These calculated values have been blurred a little, so none is exact

With approximate HSE06, we obtain for Ga interstitial in charge state +1 in silicon a migration energy (in all three dimensions) of 1.01 eV.